the Co(0001)–Al2SiO5(001) interface was studied in ML-r²SCAN+rVV10 with HSE06 band edges, where its electron barrier equals 3.65 eV.

the Pd(111)–zinc blende-structured BN(110) interface was studied in ML-r²SCAN+rVV10 with HSE06 band edges, where its electron barrier equals 3.16 eV.

the Sn(100)–WO3(−101) interface was studied in ML-r²SCAN+rVV10 with HSE06 band edges, where its electron barrier equals 0.00 eV.

CuZn(110) on SiC(10−10) (4H structure) was studied in ML-r²SCAN+rVV10 with HSE06 band edges, where its electron barrier equals 1.78 eV.

the Rh(001)–BaO(110) interface was studied in ML-r²SCAN+rVV10 with HSE06 band edges, where its electron barrier equals 1.01 eV.

the Fe(110)–YVO4(110) interface was studied in ML-r²SCAN+rVV10 with HSE06 band edges, where its electron barrier equals 0.41 eV.

the Zn(0001)–LiYF4(112) interface was studied in ML-r²SCAN+rVV10 with HSE06 band edges, where its electron barrier equals 3.82 eV.

the Rh(111)–GaPO4(01−12) interface was studied in ML-r²SCAN+rVV10 with HSE06 band edges, where its electron barrier equals 2.70 eV.

the Pt(111)–CaF2(110) interface was studied in ML-r²SCAN+rVV10 with HSE06 band edges, where its electron barrier equals 5.62 eV.

the Sn(100)–BaO-ended BaTiO3(001) interface was studied in ML-r²SCAN+rVV10 with HSE06 band edges, where its electron barrier equals 1.17 eV.

Within ML-r²SCAN+rVV10 with HSE06 band edges, Pb(111) on LiTaO3(11−20) (lithium niobate structure) is found to have an electron barrier of 0.94 eV.

Within ML-r²SCAN+rVV10 with HSE06 band edges, the Al(111)–Li2SiO3(100) interface is found to have an electron barrier of 2.48 eV.